Estimates, from a fitted model

Columns: ML-estimated E_g [electron-volts]; ML-estimated fusion temperature [kelvins]; ML-estimated low-frequency dielectric constant
Cd₀.₉₉Fe₀.₀₁Te | 1.52 1276 10.6
CuAuTe₄ | 0.12 902 28.4
RbInHgTe₃ | 1.48 847 12.6
BiV₀.₉₂P₀.₀₈S₂O₈ (Aem2, #39) | 2.37 927 16.2
Ag₂In₂SiS₆ | 2.41 1173 10.2
TbAs₀.₄P₀.₆Te | 0.61 1667 21.4
TiS₁.₉₈Te₀.₀₂ | 0.65 1434 96
Al₀.₄In₁.₆HgTe₄ | 1.14 985 14.2
MoO₁.₇F₁.₃ | 1.29 1029 12.1
Sr₃Cu₂(BrO₂)₂ | 1.47 1443 9.9
SiHgSb₂ | 0.31 719 20.1
CsSeSmTe | 2.42 1592 11.5
Si₀.₅₂Ge₀.₄₈PRh | 0.80 1494 25.6
BaNa₂Se₂ | 3.17 1469 10.1
Al₁.₂Sb₀.₈Te₀.₃ | 1.69 1343 11.8
Ca₂MgMoO₆ | 2.75 2109 19.7